Machine-learning estimates, not calculations

ML-r2SCAN+rVV10 gives Pt(111) in contact with Si-ended Mo5Si3(110) (remark: this method has passed no lab check, and failed one on pairs that react) a work of separation of 4.3 J/m2. ML-r2SCAN+rVV10 predicts that AuSn4(010) on AlTaO4(010) (remark: this method failed a lab check: work of separation) has a work of separation of 0.56 J/m2. ML-r2SCAN+rVV10 predicts that PdCoO2(0001) on RhSi(111) has a work of separation of 4.4 J/m2. ML-r2SCAN+rVV10 predicts that SrMg(100) on TaB2(0001) has a work of separation of 3.09 J/m2. ML-r2SCAN+rVV10 gives Ti2AlN(0001) on ZrS2(0001) (remark: this method failed a lab check: work of separation) a work of separation of 2.63 J/m2. ML-r2SCAN+rVV10 predicts that P63/mmc Co(0001) on I41md TaP(103) has a work of separation of 3.74 J/m2. ML-r2SCAN+rVV10 gives ZnO(10-10) on GaSe(0001) [P63/mmc] a work of separation of 0.42 J/m2. ML-r2SCAN+rVV10 predicts that TaAs2(20-1) on Zr2Si(001) has a work of separation of 3.58 J/m2. ML-r2SCAN+rVV10 gives Pm-3m Cu3Au(111) on P63/mcm Ta5N6(0001) a work of separation of 2.69 J/m2. ML-r2SCAN+rVV10 gives AgMg(110) in contact with Si-ended CoSi(111) (remark: this method has passed no lab check, and failed one on pairs that react) a work of separation of 2.52 J/m2. ML-r2SCAN+rVV10 predicts that Mo(100) on BaGeO3(001) (remark: this method failed a lab check: work of separation) has a work of separation of 1.18 J/m2. ML-r2SCAN+rVV10 gives P6/mmm NbAu2(10-10) on Pm-3n Mo3Ge(100) a work of separation of 5.07 J/m2. ML-r2SCAN+rVV10 gives Fe(111) on MnAl(001) a work of separation of 4.53 J/m2. ML-r2SCAN+rVV10 gives Sb(0001) on GeO2(101) (rutile structure) (remark: this method failed a lab check: a work of adhesion's change between two substrates) a work of separation of 0.38 J/m2. ML-r2SCAN+rVV10 gives R-3m Cs2O(0001) on P2/c ScTaO4(010) a work of separation of 0.4 J/m2. ML-r2SCAN+rVV10 gives Fm-3m Rh2P(100) on Fm-3m LaH2(110) a work of separation of 3.18 J/m2.